an ML model of a learned potential gives amorphous Sb64Al36 oxide a ρ of 4.1 g/cm^3.
ML-r²SCAN predicts that Al8GaCa3 (R3m) has a G-modulus of 36 GPa.
ML-r²SCAN gives amorphous Si67Zr28B5 oxide (remark: a learned potential made the glass) a low-frequency dielectric constant of 6.6.
ML-r²SCAN gives the (01-1) surface of LiKF5 (P-1) (from the bulk band edges) a VBM depth below vacuum of 8.4 eV.